Estimates, from a fitted model

For each compound: ML-estimated band gap [eV]; ML-estimated Debye temperature [kelvin]; ML-estimated static dielectric constant
BaYCuS3, 2.41 286 13
GeRh3Br9Cl4, 1.64 147 5.3
Ga1.88In0.12S3, 3.05 300 10
Li2WO2.7Cl3.3, 4.05 221 5.7
BaEu5AgO9, 2.39 330 18
ZnInSbTe, 0.99 211 13
Rb6SI4, 3.42 121 5.9
Li2Al2SiSe6, 3.62 256 7.9